Machine-learning estimates, not calculations

Crystal & Theory & Remark & Work of separation [J/m²] \\
\hline
P4/nmm Ta2Se(001) on P63/mmc Mg(0001) & ML-predicted r2SCAN+rVV10 & - & 0.58 \\
film of tetragonal Ti4O5(100) on tetragonal Sn(110) & ML-predicted r2SCAN+rVV10 & - & 1.69 \\
film of hexagonal LaCu2(10-11) on hexagonal Nb4AlC3(0001) & ML-predicted r2SCAN+rVV10 & - & 3.04 \\
Pm-3m BaSnO3(110) on R3m CsGeI3(11-20) & ML-predicted r2SCAN+rVV10 & - & 0.42 \\
NiAl(110) on TaSi2(11−21) (C40 structure) & ML-predicted r2SCAN+rVV10 & this method has passed no lab check, and failed one on pairs that react & 3.07 \\
film of tetragonal InBi(102) on fcc Ni(100) & ML-predicted r2SCAN+rVV10 & - & 2.3 \\
film of α-Li3N(11-20) on rhombohedral YOF(0001) & ML-predicted r2SCAN+rVV10 & - & 1.43 \\
P63/mmc Hf(0001) on I4/mmm WSi2(101) & ML-predicted r2SCAN+rVV10 & - & 4.42 \\
film of C15 YPt2(110) on WC-type MoP(10-11) & ML-predicted r2SCAN+rVV10 & - & 3.21 \\
film of tetragonal Sn(110) on tetragonal AlInAs2(100) [zincblende (110)] & ML-predicted r2SCAN+rVV10 & this method failed a lab check: work of separation & 0.87 \\
Ta(110) on CaMoO4(001) (scheelite structure) & ML-predicted r2SCAN+rVV10 & this method failed a lab check: a work of adhesion's change between two substrates & 2.26 \\
film of tetragonal LiOH(001) on orthorhombic Ba2ZnSb2(010) & ML-predicted r2SCAN+rVV10 & - & 0.55 \\
Al(001)/Cu2O(111) & ML-predicted r2SCAN+rVV10 & this method failed a lab check: a work of adhesion's change between two substrates & 2.33 \\
I4/mmm Y2BiO2(101) on P-3m1 PtTe2(0001) & ML-predicted r2SCAN+rVV10 & - & 0.72 \\
film of tetragonal PtS(110) on rhombohedral KDyS2(10-11) & ML-predicted r2SCAN+rVV10 & - & 1 \\
film of hexagonal TaB2(0001) on cubic Na2Se(111) & ML-predicted r2SCAN+rVV10 & this method failed a lab check: work of separation & 0.62 \\